Output of a DFT surrogate for materials that may not exist.

We ran ML-DFT (r2SCAN) on O₄PoSn (I-4m2) and found that its effective e33 along the optimum direction is 0.5 C/m2.
When Cu₃NbS₂Te₄Zn₂ (Pc) is calculated with ML-DFT (r2SCAN), the effective e33 along the optimum direction is 0.2 C/m2.
When Ag₂KNbS₄ (Ama2) is calculated with ML-DFT (r2SCAN), the effective e33 along the optimum direction is 0.2 C/m2.
We ran ML-r2SCAN+U and HSE06 on BiZnTaO6 (P42nm) and found that its effective e33 along the optimum direction is 0.7 C/m2.
When Ba₂MgP₂ (Cmc2₁) is calculated with ML-r2SCAN+rVV10 and r2SCAN, the effective e33 along the optimum direction is 0.4 C/m2.
When Cs₂S₂ (P-62m) is calculated with ML-r2SCAN+rVV10 and r2SCAN, the effective e33 along the optimum direction is 0.1 C/m2.
We ran ML-r2SCAN+rVV10 and r2SCAN on Al2SbP (P-4m2) and found that its effective e33 along the optimum direction is 0.1 C/m2.
We ran ML-r2SCAN+rVV10 and r2SCAN on HgP2 (R3m) and found that its effective e33 along the optimum direction is 0.2 C/m2.